- Pt(111) on BaF₂(111): ML-r2SCAN+rVV10 (remark: this method failed a lab check) ideal work of separation (W_sep) 0.6 J/m²
- P63/mmc Hf(10-10) on Pmc21 InGaN2(100) [wurtzite (11-20)]: ML-r2SCAN+rVV10 with HSE06 band edges (remark: this method failed a lab check) Schottky barrier Φ_n -0.2 eV